{"compound": "Ba2TaN3", "space_group": "Cmce", "method": "ML-r²SCAN", "modulus of rigidity (G) [GPa]": 29}
{"compound": "Ag1 Au2 In3 Sr3", "space_group": "P-62m", "method": "ML-r²SCAN", "predicted E_gap [eV]": 0.0}
{"compound": "Cd2 Ga4 La2 O11", "space_group": "P1", "method": "ML-r²SCAN", "electronic dielectric constant": 4.2}
{"compound": "LaAlO3/Ca0.5Pb0.5Sn0.5Ti0.5O3 on KTaO3(001)", "method": "an ML model of a dielectric-dependent hybrid with spin–orbit coupling", "remark": "this method failed a lab check", "Ev(LaAlO3) - Ev(Ca0.5Pb0.5Sn0.5Ti0.5O3) [eV]": -1.0}
{"compound": "O8 Sr1 V4", "space_group": "C2/m", "method": "ML-HSE", "predicted E_gap [eV]": 1.7}
{"compound": "tantalum diarsenide (100) [C2/m] on lithium antimonide (100) [Fm-3m]", "method": "ML-r2SCAN+rVV10 with HSE06 band edges", "remark": "this method failed a lab check", "φBn [eV]": 0.9}
{"compound": "(100) fcc In surface", "method": "an ML model of the study of adsorption in HSE06+D4 (starting from r2SCAN's structures)", "E_ads of CO (HSE06+D4) [eV]": -0.1}
{"compound": "Rb2 Se3 Ti1", "space_group": "P-1", "method": "ML-r2SCAN+rVV10, quasi-harmonic to first order", "direction-averaged linear expansion coefficient αL(300 K) computed with the r2SCAN functional [×10⁻⁶ K⁻¹]": 25}
{"compound": "SrVO3–indium phosphide (001) interface", "method": "ML-r2SCAN with HSE06 band edges", "remark": "this method failed a lab check", "φBn [eV]": 0.3}
{"compound": "Br1 Cl1 K2", "space_group": "R-3m", "method": "ML-r2SCAN+rVV10", "valence-band hole effective mass [mₑ]": 4}
{"compound": "Be2 Cd12 Mg1 Te15", "space_group": "P3", "method": "ML-r²SCAN", "electronic dielectric constant": 7.2}
{"compound": "Fe1 Ga1 Gd3 S7", "space_group": "P63", "method": "ML-HSE", "electronic dielectric constant": 6.4}
{"compound": "Au1 Hf11 Te4", "space_group": "I422", "method": "ML-r²SCAN", "modulus of rigidity (G) [GPa]": 55}
{"compound": "(001) As1 Cu1 Si1 Te1 surface", "space_group": "Pca21", "method": "ML-r²SCAN", "surface energy γ [J m-2]": 0.4}
{"compound": "(120) Al1 Au2 Ga1 surface", "space_group": "P4/m", "method": "ML-BEEF-vdW, on RPBE's structures", "CO adsorption energy (BEEF-vdW) [eV]": -0.3}
{"compound": "KBiGeTe3", "space_group": "P63", "method": "ML-r²SCAN", "high-frequency dielectric constant ε∞ (r2SCAN)": 12}
{"compound": "B6 La4 Pt1", "space_group": "Cmmm", "method": "ML-r²SCAN", "bulk modulus B0 [GPa]": 93}
{"compound": "C9H12ClP", "space_group": "P-1", "method": "ML-r2SCAN+rVV10", "electron effective mass m* [mₑ]": 4}
{"compound": "Cs3Pa3Bi2P16", "space_group": "P-1", "system": "Pa and Cs on each other's sites, charge: 0", "method": "ML-r²SCAN", "close anti-site pair energy [eV]": 3.0}
{"compound": "VBi3Pd24Se4", "space_group": "R3m", "method": "ML-r²SCAN", "bulk resistivity at room temperature [micro-ohm cm]": 83}
{"compound": "Ca2ZnSbAs", "space_group": "P21/m", "system": "(100) surface, from the bulk band edges", "method": "ML-r2SCAN+rVV10", "IP [eV]": 3.2}
{"compound": "49.2B2O3-38.1GeO2-9.5P2O5-3.2ZnO glass (mol%)", "method": "ML-r2SCAN with HSE06's shift", "remark": "a learned potential made the glass; this method failed a lab check", "predicted band gap energy by the Tauc method [eV]": 6.1}
{"compound": "Si0.55Y0.3Pb0.15O0.538N0.775 glass", "method": "ML-r2SCAN with HSE06's shift", "remark": "a learned potential made the glass; this method failed a lab check", "predicted band gap energy by the Tauc method [eV]": 3.5}
{"compound": "Al1 Ga3 Sb4", "space_group": "P-43m", "system": "strontium on the gallium site, in the growth that favours it most", "method": "ML-r2SCAN+rVV10 with HSE06 band edges", "remark": "further charges may be stable", "E_form (EF at midgap) [eV]": 2.4}
{"compound": "amorphous Si67Na33 oxynitride with 60% N", "method": "ML-r2SCAN with HSE06's shift", "remark": "a learned potential made the glass; this method failed a lab check", "predicted band gap energy by the Tauc method [eV]": 4.7}
{"compound": "Al13 Ca3 Li2 Mg7 Pt6", "space_group": "R3m", "method": "ML-r²SCAN", "modulus of rigidity (G) [GPa]": 53}
{"compound": "Cu3NiPd2O6", "space_group": "Pmmm", "method": "ML-r²SCAN", "formation energy from the elements [eV atom⁻¹]": -0.8}
{"compound": "La5 Sb5 Y6 Zn3", "space_group": "Pmmm", "method": "ML-r²SCAN", "formation energy from the elements [eV atom⁻¹]": -0.9}
{"compound": "CaGe0.25Ti0.75O3/potassium niobate heterostructure, (001) orientation, at the in-plane lattice constant of KTa0.75Nb0.25O3", "method": "an ML model of a dielectric-dependent hybrid with spin–orbit coupling", "remark": "this method failed a lab check", "Ev(CaTi0.75Ge0.25O3) - Ev(KNbO3) [eV]": -0.1}
{"compound": "LiBiO2", "space_group": "P4/nmm", "method": "ML-HSE", "predicted E_gap [eV]": 1.5}
{"compound": "Al3 La4", "space_group": "I-43d", "method": "ML-r²SCAN", "bulk modulus B0 [GPa]": 41}
{"compound": "Ho2 P3 S12 Y1", "space_group": "I41/acd", "method": "ML-r²SCAN", "high-frequency dielectric constant ε∞ (r2SCAN)": 5.8}